compound  space group  method  CBM effective mass [m₀]
Ag3PO4  I-42m  ML-r2SCAN  0.4